All values below are estimates from a machine-learned model of what the named method would give, not calculations or measurements. Some random noise has been added.

For a system consisting of the F interstitial adjacent to an interstitial Li atom in InGaAs2 (P-4m2), the ML-estimated HSE06 pair stabilization energy (energy saved by combining two neutral defects into a neutral complex) is 0.9 eV.
In the case of substitutional Nb on the La site in the first coordination shell of an extra S atom between lattice sites in La2O3 (P-3m1), the neutral-pair binding energy (positive when the pair is more stable than its separate neutral parts) from ML-estimated HSE06 is 4.2 eV.
This section concerns BAs with Bi at a site normally held by B sitting right next to Al at an interstitial site, whose defect binding energy (pair and separate parts all uncharged, positive means bound) in ML-estimated HSE06 is -0.50 eV.
The entry for the Ta interstitial with As at a site normally held by O as its nearest neighbour in tetragonal SrTiO3 (remark: all defects neutral) records the ML-estimated HSE06 defect-pair binding energy as 3.5 eV.
The neutral complex binding energy obtained with ML-estimated HSE06 for the first-neighbour pair formed by an extra Mn atom between lattice sites and an extra Ru atom between lattice sites in LaAlO3 is about 1.1 eV.
As for the 1NN complex of an adsorbed N atom with the C adatom in monolayer MoS2 (remark: all defects neutral), the defect-pair binding energy with ML-estimated HSE06 comes out at about 1.9 eV.
For the Pd_Ga substitutional defect next to Na substituting for Ga in Ga2O3, the association energy (energy released on pairing, with all species neutral) expected from ML-estimated HSE06 is 1.39 eV.
Method: ML-estimated HSE06; property: binding energy; structure: interstitial O as a nearest neighbour of Te occupying one C site in diamond (remark: all defects neutral); value: 4.1 eV.
The neutral-pair binding energy that ML-estimated HSE06 assigns to a complex of substitutional Si on the S site and H at an interstitial site at nearest-neighbour separation in bulk 2H-WS2 is 2.7 eV.
In the case of the O monovacancy directly beside the Nb interstitial in θ-Al2O3 (remark: all defects neutral), the defect-defect binding energy from ML-estimated HSE06 is 3.38 eV.
Turning to Ru on the Al sublattice and a single Te atom replacing As in adjacent positions in the zinc-blende AlAs lattice, the ML-estimated HSE06 neutral-state binding energy amounts to about 0.49 eV.
The predicted binding energy (separated minus paired, all defects neutral) for the N_i defect as a nearest neighbour of one Al atom in an interstitial position in ZnS, using ML-estimated HSE06, is 4.8 eV.
Entry for an extra N atom between lattice sites and substitutional Ag on the B site on neighbouring sites in zinc-blende BAs: ML-estimated HSE06 pair binding strength (energy by which the neutral pair lies below its separate neutral constituents) = about 0.42 eV.
The ML-estimated HSE06 result for the defect-pair binding energy (all species neutral, positive for attraction) of a defect pair in monolayer WS2 with a single H atom replacing S next to the Zr adatom is 2.9 eV.
Within ML-estimated HSE06, the pairing energy (isolated neutral defects minus neutral pair, positive if bound) for Mn substituting for In with Nb at an interstitial site as its nearest neighbour in zinc-blende InP comes to 1.8 eV.
